Estimated by a model fitted to DFT

{"compound": "Pnma IrGe(001) on P-3m1 Ge2As2Te5(0001)", "method": "surrogate r2SCAN+rVV10", "remark": "this method failed a lab check: work of separation", "separation work [J m-2]": 0.9}
{"compound": "Cu(001) deposited on Sc-terminated aluminium diboride-type ScB2(11−21)", "method": "surrogate r2SCAN+rVV10", "remark": "this method has passed no lab check, and failed one on pairs that react", "ideal work of separation (W_sep) [J m-2]": 3}
{"compound": "bcc Ta(100)/TiO2(101) [P42/mnm] junction", "method": "surrogate r2SCAN+rVV10", "remark": "this method failed a lab check: work of separation", "separation work [J m-2]": 2.9}
{"compound": "hexagonal Pr(0001)/orthorhombic Ca2Ge(001) junction", "method": "surrogate r2SCAN+rVV10", "remark": "this method failed a lab check: work of separation", "separation work [J m-2]": 1.3}